Surrogate-model predictions for materials that may not exist (not first-principles results).

[ML-r2SCAN with HSE06 band edges] Ca6Hf3Al6GeSb2O28 (I4mm), Al vacancy, in the growth that favours it most (remark: further charges may be stable): formation energy with Fermi level in mid gap = 2.8 eV
[ML-r2SCAN with HSE06 band edges] Hf2Au on GaN(0001) (remark: this method failed a lab check): electron barrier = 0.9 eV
[ML-r2SCAN] a-Al2O3–manganese interface, interfacial oxygen 2 nm⁻² (remark: a learned potential made the glass): unrelaxed work of separation = 2.1 J/m²
[ML-r2SCAN] fcc Ge, dilute limit of Pt doping: heat of solution from its element = -0.4 eV
[ML-DD-RSH-CAM] Bi3Ga5O12 (Ia-3d), Si-for-Ga substitution (remark: further charges may be stable): transition level above valence band (+1/0) = 4.7 eV
[ML-r2SCAN+rVV10] RaMg4Ag2Te3Se3 (P-62c), neutral Ra vacancy, Ra-rich: defect formation energy = 5.0 eV
[ML-r2SCAN with HSE06 band edges] chalcopyrite Ga0.5Al0.5N, O-for-N substitution, in the growth that favours it most (remark: further charges may be stable): formation energy with Fermi level in mid gap = 0.3 eV
[ML-r2SCAN+rVV10 with HSE06 band edges] ruthenium dioxide (100)/AlGaAs2(112) [zincblende (110)] (remark: this method failed a lab check): electron barrier = 1.3 eV
[ML-r2SCAN with HSE06 band edges] Bi2O3 (P62), native O interstitial, in the growth that favours it most (remark: further charges may be stable): formation energy with Fermi level in mid gap = 1.0 eV
[ML-r2SCAN with HSE06's shift] TiO2–HfO2 glass (69 mol% TiO2, 31 mol% HfO2) (remark: a learned potential made the glass; this method failed a lab check): estimated Tauc gap = 4.1 eV
[ML-r2SCAN] amorphous As40Ge20Ga40 (remark: a learned potential made the glass): static dielectric constant = 19
[ML-r2SCAN with HSE06 band edges] Ca3V2O8 (Cc), Li-for-Ca substitution, in the growth that favours it most (remark: further charges may be stable): formation energy with Fermi level in mid gap = 0.8 eV
[an ML model of a dielectric-dependent hybrid + SOC] Pb0.5Ba0.5HfO3–BaTi0.75Sn0.25O3 heterointerface on LaAl0.75Ga0.25O3(001) (remark: this method failed a lab check): electron barrier from the first layer into the second = -0.9 eV
[ML-r2SCAN] Pd5Ag4 (I4/mmm): resistivity at 300 K = 5 μΩ cm
[ML-r2SCAN] V12Zn3Al(101) surface (Pmmm): work function = 4.1 eV
[ML-r2SCAN] Sr2Zn4Ga3Sn (P-4m2): bulk modulus = 58 GPa
[ML-HSE06+D3] RbSb2S4 (P-1): energy of formation = -0.6 eV per atom
[ML-r2SCAN+rVV10] tantalum hemicarbide (01-11) on tantalum(V) nitride (023) (remark: this method failed a lab check): work of separation = 2.8 J/m²
[ML-HSE06+D3] LiScP2S6 (P-31c): estimated band gap = 3.3 eV
[ML-r2SCAN+rVV10] CuInUSe3(011) surface (Cmcm): surface energy = 0.5 J/m²
[ML-r2SCAN] NaRaIrH6 (F-43m): mean electron mass = 0.6 electron masses
[ML-r2SCAN+rVV10 with HSE06 band edges] lead(111)/boron arsenide (110): electron barrier = 1.5 eV
[an ML model of the study of adsorption in HSE06 (starting from r2SCAN's structures)] Ac3Al2Au3Sn(001) surface (Amm2): adsorption energy of H by HSE06 = -0.4 eV
[ML-r2SCAN] LaSn3 on GaSb(001): interface energy = 0.0 J/m²